Estimated by a model fitted to DFT

ML-estimated r²SCAN+rVV10 predicts that trigonal CaMg$_2$N$_2$(10$\bar{1}$1) with a hexagonal MgB$_2$(10$\bar{1}$0) overlayer (remark: this method failed a lab check: work of separation) has an interface separation energy of 3.15 J m-2.
ML-estimated r²SCAN+rVV10 predicts that cubic Ag(111) with an orthorhombic ZrSi$_2$(021) overlayer has an interface separation energy of 2.11 J m-2.
ML-estimated r²SCAN+rVV10 predicts that cubic Ni(111) with a cubic TmMg(100) overlayer has an interface separation energy of 3.63 J m-2.
ML-estimated r²SCAN+rVV10 gives hexagonal MgB$_2$(10$\bar{1}$1) with a cubic Fe(100) overlayer an interface separation energy of 3.98 J m-2.